Estimates, from a fitted model

Exercise 4. Use the fact that the ML-estimated longitudinal sound velocity of Ge3P14 is 4900 m/s.